ML-r²SCAN with HSE06 band edges gives As on the Si site in orthorhombic Ru2Si3 (optimal growth conditions for forming the defect) (remark: further charges may be stable) a formation energy at the VBM for charge state -1 of 2.5 eV. ML-r²SCAN+rVV10 gives BiAsTeS2 [R3m] a specific heat cv at 298 K of 0.25 J g⁻¹ K⁻¹. ML-r2SCAN meta-GGA gives Fe2CdO2(SeO4) [P-1] a maximum polar-mode LO frequency ωLO of 856 cm⁻¹. ML-r²SCAN+U predicts that NaLiNb3V3O14 [Pmm2] has a rate of change of the band gap with pressure of -21 meV/GPa. ML-HSE06 hybrid DFT gives Cs3V5O14 [P31m] an electronic part of the polarisability (αel) of 41 Å³ per formula unit. ML-r2SCAN meta-GGA predicts that HfTi2In4 [I4/mmm] has a bulk modulus (K) of 95 GPa. ML-r²SCAN+SOC gives Be3Zn2Hg3Te8 [Pnn2] a VB spin splitting of 0.1 meV. ML-r2SCAN meta-GGA gives Sr2YAg5S6 [C2/m] an optical reflectivity at photon energies below Eg of 0.19. ML-r2SCAN meta-GGA predicts that CaPt4B [P6/mmm] has a real part of the dielectric constant at a wavelength of 633 nm of -5. ML-r2SCAN meta-GGA gives Ba2Pd5Cu5 [Pmmm] a σ_abs/V for a small spherical nanoparticle in water at λ = 400–700 nm of 16 μm²/μm³. ML-r2SCAN meta-GGA predicts that MgBeTeO3F2 [Pnma] (absolute temperature 300 K) has a v_median of heat-carrying phonons of 2.8 km s⁻¹. ML-r²SCAN+rVV10 shifted to the HSE06 gap predicts that LiSmS2 [C2/m] has an optical absorption edge at 1 μm⁻¹ (direct transitions only) of 3.4 eV.